Properties predicted by machine learning for real and hypothetical materials (not simulated directly):

Calculations on a BBe₂HN₃Nd(101̄2) slab in P6̄2c (from the bulk band edges) with ML-DFT-HSE06 (remark: 4f levels left out) yield an ionization potential of 5.25 eV. With ML-DFT-r2SCAN, we obtain for the (001) surface of CdCN2 in I-42d (from the bulk band edges) an ionization potential of 6.23 eV. With ML-DFT-HSE06, we obtain for a BLiS₃(201) slab in Pnma (from the bulk band edges) an ionization potential of 6.01 eV. With ML-r2SCAN+rVV10, we obtain for a GaN₁₁P₆(010) slab in Cm (from the bulk band edges) an ionization potential of 6.55 eV. Calculations on a GeLu₂Te₄(201) slab in C2/m (from the bulk band edges) with ML-r2SCAN+rVV10 yield an ionization potential of 5.04 eV. Calculations on a Lu₂O₅Rb₄(401̄) slab in C2/c (from the bulk band edges) with ML-r2SCAN+U yield an ionization potential of 3.03 eV. With ML-DFT-r2SCAN, we obtain for a NbO₆PRb₂(110) slab in C2/c (from the bulk band edges) an ionization potential of 5.92 eV. Calculations on an AsBa₃GaO₃(0001) slab in P6₃/mmc (from the bulk band edges) with ML-DFT-HSE06 yield an ionization potential of 4.19 eV.